ML-r2SCAN gives orthorhombic BaCaZnO3 (No. 63) a total IR intensity of 3290 km/mol.

ML-r2SCAN predicts that Fr2ZrO3 (Cmcm) has a total IR intensity of 4061 km/mol.

ML-PBEsol+U predicts that monoclinic Sc7V8TcO32 (No. 5) has a total IR intensity of 41928 km/mol.

ML-r2SCAN gives triclinic Ba2BeTeO6 (No. 1) a total IR intensity of 6797 km/mol.

ML-r2SCAN gives hexagonal europium hydroxide a total IR intensity of 3901 km/mol.

ML-r2SCAN predicts that rhombohedral Zn3AlGaO6 (No. 160) has a total IR intensity of 6397 km/mol.

ML-r2SCAN+rVV10 and r2SCAN gives trigonal CsK2NaCl4 (No. 156) a total IR intensity of 829 km/mol.

ML-r2SCAN+rVV10 and r2SCAN predicts that tetragonal WOBr4 (tungsten oxytetrabromide) (No. 79) has a total IR intensity of 3623 km/mol.

ML-r2SCAN gives Na4Lu3Ge3O12I (P-43n) a total IR intensity of 12556 km/mol.

ML-r2SCAN+U and HSE06 gives tetragonal Ba3MnO5 (No. 140) a total IR intensity of 6635 km/mol.

ML-PBEsol+U gives orthorhombic GdAlTiO5 (No. 55) a total IR intensity of 8589 km/mol.

ML-r2SCAN+rVV10 and r2SCAN gives rhombohedral HgAsP (No. 160) a total IR intensity of 48 km/mol.

ML-r2SCAN gives rhombohedral La2O(CN2)2 (No. 160) a total IR intensity of 12180 km/mol.

ML-r2SCAN+rVV10 and r2SCAN gives tetragonal ZnBeSn2As4 (No. 82) a total IR intensity of 1533 km/mol.

ML-r2SCAN+rVV10 and r2SCAN gives rhombohedral BaCaTe2 (No. 166) a total IR intensity of 884 km/mol.

ML-r2SCAN+U and HSE06 gives monoclinic Cd2S3O8 (No. 12) a total IR intensity of 7875 km/mol.

ML-r2SCAN+rVV10 and r2SCAN predicts that ZnGe2F6 (C2/c) has a total IR intensity of 2550 km/mol.

ML-r2SCAN+rVV10 and r2SCAN gives monoclinic In4SnS7 (No. 7) a total IR intensity of 3832 km/mol.

ML-r2SCAN predicts that Li2Zn3B2C6O19 (Fmm2) has a total IR intensity of 23594 km/mol.

ML-r2SCAN+rVV10 and r2SCAN predicts that orthorhombic CuBeSCl (No. 51) has a total IR intensity of 1215 km/mol.

ML-r2SCAN+rVV10 and r2SCAN predicts that orthorhombic Ca3ZnTe4 (No. 65) has a total IR intensity of 2240 km/mol.

ML-r2SCAN predicts that trigonal AgMgInF6 (No. 163) has a total IR intensity of 1858 km/mol.

ML-r2SCAN gives tetragonal BaPb2BrF5 (No. 129) a total IR intensity of 2678 km/mol.

ML-r2SCAN gives monoclinic Nb2O5 (niobium pentoxide) (No. 12) a total IR intensity of 13677 km/mol.